ZrGa on CdZnTe2(001); ML-r²SCAN with HSE06 band edges (remark: this method failed a lab check); electron Schottky barrier 0.77 eV